Machine-learning estimates for materials that may not exist (not first-principles results):

[ML-r²SCAN] FeSb on top of a-ZrO2 (remark: a learned potential made the glass; this method failed a lab check): effective work function (EWF) = 4.6 eV
[ML-r²SCAN] largely disordered NiTa on top of a-ZrO2, interfacial oxygen 4.5 nm⁻² (remark: a learned potential made the glass; this method failed a lab check): effective work function (EWF) = 4.0 eV
[ML-r²SCAN] RuSc on top of a-HfO2, interfacial oxygen 7 nm⁻² (remark: a learned potential made the glass; this method failed a lab check): effective work function (EWF) = 3.8 eV
[ML-r²SCAN] crystalline PdW on top of a-Al2O3, interfacial oxygen 7 nm⁻² (remark: a learned potential made the glass; this method failed a lab check): effective work function (EWF) = 5.6 eV
[ML-r²SCAN] Sr3Fe on top of a-Al2O3 (remark: a learned potential made the glass; this method failed a lab check): effective work function (EWF) = 3.3 eV
[ML-r²SCAN] BiOs on top of a-ZrO2 (remark: a learned potential made the glass; this method failed a lab check): effective work function (EWF) = 4.3 eV
[ML-r²SCAN] crystalline Pt3Nb on amorphous ZrO2 (remark: a learned potential made the glass; this method failed a lab check): effective work function (EWF) = 4.5 eV
[ML-r²SCAN] largely disordered Pb3Os on top of a-HfO2 (remark: a learned potential made the glass; this method failed a lab check): effective work function (EWF) = 4.1 eV
[ML-r²SCAN] Ni3Hf on top of a-Al2O3 (remark: a learned potential made the glass; this method failed a lab check): effective work function (EWF) = 4.1 eV
[ML-r²SCAN] BaSb on amorphous HfO2 (remark: a learned potential made the glass; this method failed a lab check): effective work function (EWF) = 3.4 eV
[ML-r²SCAN] crystalline Mo3Ta on top of a-Al2O3, interfacial oxygen 2 nm⁻² (remark: a learned potential made the glass; this method failed a lab check): effective work function (EWF) = 4.2 eV
[ML-r²SCAN] RhSi on amorphous HfO2 with 7 O/nm² between them (remark: a learned potential made the glass; this method failed a lab check): effective work function (EWF) = 4.6 eV
[ML-r²SCAN] crystalline W3HfC4 on amorphous Al2O3 (remark: a learned potential made the glass; this method failed a lab check): effective work function (EWF) = 4.0 eV
[ML-r²SCAN] BiTi on amorphous ZrO2 (remark: a learned potential made the glass; this method failed a lab check): effective work function (EWF) = 3.8 eV
[ML-r²SCAN] crystalline RuZn on top of a-Al2O3 (remark: a learned potential made the glass; this method failed a lab check): effective work function (EWF) = 4.6 eV
[ML-r²SCAN] Ru3Al on top of a-SiO2 (remark: a learned potential made the glass; this method failed a lab check): effective work function (EWF) = 4.3 eV
[ML-r²SCAN] crystalline CuRu on top of a-ZrO2 (remark: a learned potential made the glass; this method failed a lab check): effective work function (EWF) = 4.4 eV
[ML-r²SCAN] largely disordered Tl on amorphous Al2O3 with 2 O/nm² between them (remark: a learned potential made the glass; this method failed a lab check): effective work function (EWF) = 4.5 eV
[ML-r²SCAN] Al3C on top of a-HfO2, interfacial oxygen 2 nm⁻² (remark: a learned potential made the glass; this method failed a lab check): effective work function (EWF) = 3.5 eV
[ML-r²SCAN] Ga3In on amorphous ZrO2 (remark: a learned potential made the glass; this method failed a lab check): effective work function (EWF) = 4.0 eV
[ML-r²SCAN] crystalline Hf3AlN4 on top of a-Al2O3 (remark: a learned potential made the glass; this method failed a lab check): effective work function (EWF) = 4.5 eV
[ML-r²SCAN] crystalline Cr3Ru on top of a-ZrO2, interfacial oxygen 2 nm⁻² (remark: a learned potential made the glass; this method failed a lab check): effective work function (EWF) = 4.2 eV
[ML-r²SCAN] Pb3Y on top of a-HfSiO4 (remark: a learned potential made the glass; this method failed a lab check): effective work function (EWF) = 4.0 eV
[ML-r²SCAN] crystalline SiTaN2 on top of a-HfSiO4, interfacial oxygen 2 nm⁻² (remark: a learned potential made the glass; this method failed a lab check): effective work function (EWF) = 4.6 eV
[ML-r²SCAN] Os3Ba on top of a-HfSiO4 (remark: a learned potential made the glass; this method failed a lab check): effective work function (EWF) = 3.7 eV
[ML-r²SCAN] crystalline Ru3Ir on amorphous HfSiO4 (remark: a learned potential made the glass; this method failed a lab check): effective work function (EWF) = 5.0 eV
[ML-r²SCAN] Pt3Pd on amorphous HfSiO4 (remark: a learned potential made the glass; this method failed a lab check): effective work function (EWF) = 5.4 eV
[ML-r²SCAN] crystalline NbTaN2 on amorphous ZrO2 (remark: a learned potential made the glass; this method failed a lab check): effective work function (EWF) = 3.9 eV
[ML-r²SCAN] TaZn3 on amorphous ZrO2 (remark: a learned potential made the glass; this method failed a lab check): effective work function (EWF) = 3.9 eV
[ML-r²SCAN] MnSi3 on top of a-Al2O3, interfacial oxygen 7 nm⁻² (remark: a learned potential made the glass; this method failed a lab check): effective work function (EWF) = 4.4 eV
[ML-r²SCAN] Os3Ir on amorphous ZrO2 (remark: a learned potential made the glass; this method failed a lab check): effective work function (EWF) = 4.6 eV
[ML-r²SCAN] Pb3Mo on top of a-Al2O3, interfacial oxygen 2 nm⁻² (remark: a learned potential made the glass; this method failed a lab check): effective work function (EWF) = 4.4 eV